Machine-learning estimates, not calculations

{"compound": "Fm-3m Tl2PtCl6(111) on Fm-3m Cs2PtCl6(111)", "method": "surrogate r2SCAN+rVV10", "work of separation [J/m²]": 0.3}
{"compound": "Pnma CoB (110)/Fd-3m Fe3O4 (100)", "method": "surrogate r2SCAN+rVV10", "work of separation [J/m²]": 2.51}